Machine-learned estimates follow: all values approximate what the named method would give, and none is a calculation or measurement. Some random noise has been added.

Applied to carbon at a site normally held by Si where YCu2 (relaxed from COD 2310298) meets Si(111) (remark: an idealized interface), estimated r²SCAN gives the segregation energy (dopant energy at the best interface site minus that inside the semiconductor) as about -0.4 eV.
The segregation energy (best interface site versus semiconductor bulk, negative values favour pile-up) for ScRh3 on SiGe(001) with the silver interstitial at the interface (remark: an idealized interface), according to estimated r²SCAN, is -2.10 eV.
Applied to the NiSi2/Si(110) interface with carbon substituting for Si (remark: an idealized interface), estimated r²SCAN gives the minimum segregation energy (interface minus semiconductor interior, at the most favourable site) as about 0.4 eV.
Within the estimated r²SCAN approximation, the segregation energy per atom (most stable interface position minus a position inside the semiconductor) for a single indium atom replacing Ge at the boundary between Ge(001) and a film of Os (hcp) (remark: an idealized interface) takes the value -0.86 eV.
For phosphorus at a site normally held by Si at the interface of SiGe(001) with an overlayer of IrO2 (remark: an idealized interface), the bulk-to-interface transfer energy (dopant energy at the best interface site minus that in the semiconductor) expected from estimated r²SCAN is -0.7 eV.
The segregation energy per dopant atom obtained with estimated r²SCAN for the Ni2B (relaxed from COD 1511265)/Si(111) interface with a single nitrogen atom replacing Si (remark: an idealized interface) is -1.9 eV.
The short answer is that the estimated r²SCAN segregation energy per dopant atom for the Y2C/Si(001) interface with an extra nitrogen atom between lattice sites (remark: an idealized interface) is -3.7 eV.
Entry for substitutional beryllium at the interface of Si(110) with an overlayer of Mo3Ge (A15) (remark: an idealized interface): estimated r²SCAN interfacial dopant segregation energy = -1.6 eV.
